Estimates for ideal, clean interfaces

[surrogate r2SCAN+rVV10] orthorhombic AlInN2 (100) [wurtzite (11-20)] covered by hexagonal Ti (10-10) (remark: this method failed a lab check: work of separation): work of separation = 4.13 J/m²
[surrogate r2SCAN+rVV10] Fm-3m Al(111) on I4/mcm Co2B(211): work of separation = 3.85 J/m²
[surrogate r2SCAN+rVV10] interface between Mg (0001) and V-ended VB2 (0001) (aluminium diboride type) (remark: this method has passed no lab check, and failed one on pairs that react): work of separation = 2.87 J/m²
[surrogate r2SCAN+rVV10] Pm-3m TiRu(111) on Pm-3m SmRh(111): work of separation = 4.01 J/m²
[surrogate r2SCAN+rVV10] orthorhombic NbB (010) covered by tetragonal CoSn2 (110): work of separation = 3.61 J/m²
[surrogate r2SCAN+rVV10] rhombohedral Bi2GeTe4 (0001) covered by tetragonal Zr5Te4 (100) (remark: this method failed a lab check: work of separation): work of separation = 0.36 J/m²
[surrogate r2SCAN+rVV10] rhombohedral KLaTe2 (01-12) covered by tetragonal In (110) (remark: this method failed a lab check: work of separation): work of separation = 0.49 J/m²
[surrogate r2SCAN+rVV10] cubic AgI (100) covered by cubic TiN (100) (remark: this method failed a lab check: work of separation): work of separation = 0.5 J/m²
[surrogate r2SCAN+rVV10] cubic AlAs (110) covered by cubic Na (100) (remark: this method failed a lab check: work of separation): work of separation = 0.7 J/m²
[surrogate r2SCAN+rVV10] tetragonal RuO2 (101) covered by cubic NbC (100): work of separation = 1.74 J/m²
[surrogate r2SCAN+rVV10] Fd-3m SrPd2(111) on P6/mmm SrAg5(11-21): work of separation = 1.84 J/m²
[surrogate r2SCAN+rVV10] cubic TiIr3 (100) covered by tetragonal CoSn2 (110): work of separation = 3.43 J/m²
[surrogate r2SCAN+rVV10] monoclinic LaTaO4 (100) covered by cubic TiIr3 (100) (remark: this method failed a lab check: work of separation): work of separation = 1.64 J/m²
[surrogate r2SCAN+rVV10] Pmn21 Cu3PSe4(010) on P63/m Sr3GaN3(0001): work of separation = 1.1 J/m²
[surrogate r2SCAN+rVV10] cubic HfRu (111) covered by hexagonal ZrNi3 (0001): work of separation = 4.16 J/m²
[surrogate r2SCAN+rVV10] cubic SmRh (100) covered by cubic HfC (100): work of separation = 3.21 J/m²